orthorhombic HfNb₂ON₄ (#36), (110) surface plane, from the bulk band edges / ML-r²SCAN / ionization potential (IP): 5.9 eV
monoclinic CaN₂Cl₂ (#12), (101) surface plane, from the bulk band edges / ML-r2SCAN+rVV10 / ionization potential (IP): 8.0 eV
trigonal KLaFe(SN)₆ (#163), (10-10) surface plane, from the bulk band edges / ML-HSE / ionization potential (IP): 5.6 eV
rhombohedral barium titanate (#166), (10-11) surface plane, from the bulk band edges / ML-HSE / ionization potential (IP): 5.7 eV
monoclinic Sr₂MgO₂F₄ (#12), (112) surface plane, from the bulk band edges / ML-r2SCAN+rVV10 / ionization potential (IP): 5.5 eV
orthorhombic BaIn₂O₄ (#62), (100) surface plane, from the bulk band edges / ML-HSE / ionization potential (IP): 4.7 eV
orthorhombic Bi₃FeO₆ (#36), (010) surface plane, from the bulk band edges / ML-HSE / ionization potential (IP): 6.5 eV
KCuS2 (C2/c), (001) surface, from the bulk band edges / ML-r2SCAN+rVV10 / ionization potential (IP): 4.1 eV
cubic CaCd₇Te₈ (#216), (111) surface plane, from the bulk band edges / ML-r2SCAN+rVV10 / ionization potential (IP): 5.7 eV
triclinic C₁₃H₉IN₂O₆ (#2), (110) surface plane, from the bulk band edges / ML-r²SCAN / ionization potential (IP): 6.1 eV
tetragonal sodium zinc orthosilicate (#82), (100) surface plane, from the bulk band edges / ML-HSE / ionization potential (IP): 7.9 eV
orthorhombic In₂Se₂S (#44), (110) surface plane, from the bulk band edges / ML-HSE / ionization potential (IP): 6.5 eV